Surrogate-model predictions

GdSb(100) [Fm-3m]/Hf2S(10-10) [P63/mmc] by ML-r2SCAN+rVV10 => work per unit area to separate the interface into two free surfaces 2.05 J/m2
Cmcm CrB(010) on Fd-3m ZnGa2O4(100) by ML-r2SCAN+rVV10 (remark: this method failed a lab check: work of separation) => work per unit area to separate the interface into two free surfaces 2.96 J/m2